* Ga5V2O12 (space group C2/m): ML-r2SCAN+rVV10 magnetic moment per atom 0.046 Bohr magnetons per atom
* ZnTlON (space group Pca21): ML-r²SCAN magnetic moment per atom 0.000 Bohr magnetons per atom
* TiNb2S6 (space group Pm): ML-r2SCAN+rVV10 magnetic moment per atom 0.001 Bohr magnetons per atom
* Na2Ta2Cr4Ga4As3 (space group Cm): ML-r²SCAN magnetic moment per atom 0.001 Bohr magnetons per atom